Estimates, from a fitted model

# ML-estimated bulk modulus [GPa]; ML-estimated melting temperature [K]; ML-estimated total thermal conductivity [W/(m K)]; ML-estimated ΔH_f [eV/atom]
EuMg₄Si₃, 55 1400 2.86 -0.39
Sr₄PdO₆, 110 2000 2.15 -2.50
Bi₀.₅In₁.₅Se₃, 32 1100 0.65 -0.50
DyZnClO₂, 80 1600 3.46 -2.79
BaPSO₆F (No. 14), 50 1000 1.55 -2.59
TiZn1.07Ga1.93, 110 1300 57 -0.41
Ni₂Mo₃C₀.₅N₀.₅, 340 1800 9.8 -0.16
CeOs₄Al₁₂, 140 1800 6.0 -0.52